# Properties predicted by machine learning for real and hypothetical materials (not first-principles results)

[ML-r²SCAN] Lu2MgGe2 (P4/mbm, tetragonal): ρ(300 K) = 29.5 μΩ·cm
[ML-r²SCAN with HSE06's shift] amorphous aluminum phosphorus silicon oxide (P/(Al+P+Si) = 0.17, Si/(Al+P+Si) = 0.07) (remark: a learned potential made the glass; this method failed a lab check): estimated Tauc bandgap E_g = 6.19 eV
[ML-HSE06 + spin-orbit coupling] Cd0.4375Mg0.5625S0.4375Te0.5625/HgxCd1−xSe (x = 0.5) heterojunction, strained to InAs (110) (remark: this method failed a lab check): hole barrier from Cd0.4375Mg0.5625S0.4375Te0.5625 into Hg0.5Cd0.5Se = -0.14 eV
[ML-r²SCAN] amorphous Fe84Ga16 (remark: a learned potential made the glass): mass per unit volume = 7.67 g/cm³
[ML-HSE06] S9H10ClNSe (P-1): estimated electronic band gap = 3.40 eV
[ML-r²SCAN] Ag8Zn3CoSc4F28 (P-1, triclinic): electron band mass = 0.58 m_e
[ML-r²SCAN] ScPd2In3 (P6/mmm, hexagonal): intraband plasma frequency = 4.95 eV
[ML-r²SCAN] CaMn2O4 (P3m1), (11-20) surface: ionization potential (IP) = 4.41 eV
[ML-r²SCAN+rVV10] PoOs(NH3)6(SCN)6 (P-1): hole mass = 8.6 m_e
[an ML model of a learned potential] a-TeON (37.1 at.% Te, 40.3 at.% O and 22.6 at.% N): density (d) = 4.70 g/cm³
[ML-r²SCAN] MoIn7 (Fm-3m), (100) surface: E_surf = 0.52 J/m2
[ML-r²SCAN+rVV10] Cu3Al14S24 (Cm, monoclinic), (131) facet: E_surf = 0.67 J/m2
[ML-r²SCAN+rVV10 with HSE06 band edges] cubic scandium nitride (100)/cubic indium arsenide (100): hole barrier from ScN into InAs = -0.44 eV
[ML-r²SCAN+rVV10] Ba2ZnSbP (P21/m, monoclinic) (remark: without LO-TO splitting): highest optical phonon frequency at Γ = 359 1/cm
[ML-r²SCAN+rVV10] Sr5Zr2As6 (Pbam): hole mass = 0.65 m_e
[ML-r²SCAN with HSE06 band edges] YSc3O6 (P21/m), La on Y's site (remark: further charges may be stable): trap level E_t − E_v (+1/0) = 0.41 eV
[ML-r²SCAN] Sr3Nb2V3Rh4 (P63/mmc), (10-10) surface: energy of sulfur adsorption with the regularized-restored SCAN (r²SCAN) functional = -3.53 eV
[an ML model of the study of adsorption in HSE06 (starting from r²SCAN's structures)] Er5Ru19P12 (P-62m, hexagonal), (22-41) facet: HSE06-calculated fluorine adsorption energy ΔE_F = -1.63 eV
[ML-r²SCAN] Zn3NbIn4 (I4/mmm, tetragonal): estimated electronic band gap = 0.00 eV
[ML-r²SCAN with HSE06 band edges] wurtzite-stannite Cu2MgSiS4, aluminum at the silicon position (AlSi), in the growth limit that most favours this defect (remark: further charges may be stable): ΔH_f (E_F = E_VBM + E_g/2) = -0.14 eV
[ML-r²SCAN] H22C39 (I-42m, tetragonal), temperature: 300: average lattice thermal conductivity κ_L at room temperature without isotope scattering (Boltzmann transport equation, r2SCAN) = 5.1 W/m·K
[ML-r²SCAN] As in the Cu matrix (T = 900 K): GB segregation free energy = -0.58 eV
[ML-r²SCAN] crystalline ZrTiN2 on amorphous Al2O3 (remark: a learned potential made the glass; this method failed a lab check): metal gate effective work function = 3.21 eV
[ML-r²SCAN] Y3ZrAl8 (R3m, rhombohedral) (remark: without LO-TO splitting): highest optical phonon frequency at Γ = 392 1/cm